Machine-learning estimates for materials that may not exist (not calculations)

Sc2Li2GeSe6 (Cc) by ML-DFT-HSE06 => high-frequency relative permittivity 6.4
YAs3O9 (C2/c) by ML-DFT-HSE06 => high-frequency relative permittivity 2.7
FeGaAl2Si2O8 (Cmc21) by ML-DFT-HSE06 => high-frequency relative permittivity 3.0
Cs2KMnF6 (I4/mmm) by ML-r2SCAN+U and HSE06 => high-frequency relative permittivity 2.2